Estimated by a model fitted to DFT

Within estimated r2SCAN+rVV10, P4/mmm TiAl(001) on F-43m BAs(111)A (remark: this method failed a lab check: work of separation) is found to have an ideal work of separation of 4.11 J/m².

Ti5Si3 (10-10) [P63/mcm]/Ag (110) [Fm-3m] was studied in estimated r2SCAN+rVV10, where its ideal work of separation equals 2.95 J/m².

Ir(111) on Nb2C(01−11) (anti-CdI2 structure) was studied in estimated r2SCAN+rVV10 (remark: this method has passed no lab check, and failed one on pairs that react), where its ideal work of separation equals 4.9 J/m².

Pd (111) [Fm-3m]/NaScO2 (0001) [R-3m] was studied in estimated r2SCAN+rVV10 (remark: this method failed a lab check: work of separation), where its ideal work of separation equals 0.76 J/m².

TbN (100) [Fm-3m]/Ag2O (110) [Pn-3m] was studied in estimated r2SCAN+rVV10, where its ideal work of separation equals 2.21 J/m².

P63/mmc Cd(0001) on P-3m1 Sm2O2Se(01-11) was studied in estimated r2SCAN+rVV10 (remark: this method failed a lab check: work of separation), where its ideal work of separation equals 0.52 J/m².

LaSeF (0001) [P63/mmc]/CaMg2Sb2 (10-11) [P-3m1] was studied in estimated r2SCAN+rVV10, where its ideal work of separation equals 0.86 J/m².

HoRh (111) [Pm-3m]/Li3Sb (111) [Fm-3m] was studied in estimated r2SCAN+rVV10 (remark: this method failed a lab check: work of separation), where its ideal work of separation equals 1.86 J/m².

Within estimated r2SCAN+rVV10, R-3c NaNO3(10-14) on P21/c Ba2TiO4(10-1) is found to have an ideal work of separation of 0.73 J/m².

ZrB2 (10-11) [P6/mmm]/AgAlSe2 (101) [I-42d] was studied in estimated r2SCAN+rVV10 (remark: this method failed a lab check: work of separation), where its ideal work of separation equals 1.46 J/m².

Within estimated r2SCAN+rVV10, MnPt (110) [P4/mmm]/YMg (111) [Pm-3m] is found to have an ideal work of separation of 2.99 J/m².

Within estimated r2SCAN+rVV10, Fm-3m CdF2(110) on R-3 Y6WO12(01-12) is found to have an ideal work of separation of 1.73 J/m².

GaSe (0001) [P-6m2]/AgTcO4 (112) [I41/a] was studied in estimated r2SCAN+rVV10, where its ideal work of separation equals 0.27 J/m².

Within estimated r2SCAN+rVV10, P-3m1 Nd2O2Se(0001) on P-3m1 CaMg2Bi2(0001) is found to have an ideal work of separation of 0.95 J/m².

Within estimated r2SCAN+rVV10, a film of Ru (0001) on HfSiO4 (100) (remark: this method failed a lab check: a work of adhesion's change between two substrates) is found to have an ideal work of separation of 0.99 J/m².

Within estimated r2SCAN+rVV10, Bi3Se4 (0001) [R-3m]/TbHg (111) [Pm-3m] is found to have an ideal work of separation of 2.81 J/m².

Within estimated r2SCAN+rVV10, Ir2Si (001) [Pnma]/ErAs (100) [Fm-3m] is found to have an ideal work of separation of 2.47 J/m².

P4/mmm MnGa(001) on I4/mmm Pt2Si(101) was studied in estimated r2SCAN+rVV10, where its ideal work of separation equals 3.41 J/m².

KPrO2 (0001) [R-3m]/Ag2BaGeS4 (110) [I-42m] was studied in estimated r2SCAN+rVV10, where its ideal work of separation equals 0.69 J/m².

Within estimated r2SCAN+rVV10, MgCu2 (110) [Fd-3m]/AgCd2GaS4 (100) [Pmn21] (remark: this method failed a lab check: work of separation) is found to have an ideal work of separation of 1.63 J/m².

Cr(110) on HfO2(210) (polar orthorhombic hafnia structure) was studied in estimated r2SCAN+rVV10 (remark: this method failed a lab check: a work of adhesion's change between two substrates), where its ideal work of separation equals 1.74 J/m².

Within estimated r2SCAN+rVV10, Si3N4 (10-10) [P63/m]/CdO (100) [Fm-3m] is found to have an ideal work of separation of 2.13 J/m².

ZrRh3 (110) [Pm-3m]/Th (110) [Fm-3m] was studied in estimated r2SCAN+rVV10, where its ideal work of separation equals 4.96 J/m².

La2BiO2 (101) [I4/mmm]/MnTe (0001) [P63/mmc] was studied in estimated r2SCAN+rVV10 (remark: this method failed a lab check: work of separation), where its ideal work of separation equals 1.11 J/m².

HfSe2 (0001) [P-3m1]/BaMg2As2 (0001) [P-3m1] was studied in estimated r2SCAN+rVV10, where its ideal work of separation equals 0.43 J/m².

Within estimated r2SCAN+rVV10, I4/mcm RbN3(100) on F-43m YNiSb(110) is found to have an ideal work of separation of 1.07 J/m².

Within estimated r2SCAN+rVV10, Ag3Sn (100) [Pmmn]/Cr3C (010) [Pnma] is found to have an ideal work of separation of 3.32 J/m².

Within estimated r2SCAN+rVV10, Fm-3m PrH2(111) on Im-3m Fe(111) is found to have an ideal work of separation of 3.11 J/m².

MoB2 (10-11) [R-3m]/KSnAs (10-10) [P63mc] was studied in estimated r2SCAN+rVV10 (remark: this method failed a lab check: work of separation), where its ideal work of separation equals 1.36 J/m².

Within estimated r2SCAN+rVV10, TiC (100) [Fm-3m]/ZrW2 (100) [Fd-3m] is found to have an ideal work of separation of 3.49 J/m².

Within estimated r2SCAN+rVV10, Sc5Ge3 (0001) [P63/mcm]/Co2B (101) [I4/mcm] is found to have an ideal work of separation of 3.39 J/m².

Within estimated r2SCAN+rVV10, a film of Ba (110) on WSi2 (001) (remark: this method has passed no lab check, and failed one on pairs that react) is found to have an ideal work of separation of 2.32 J/m².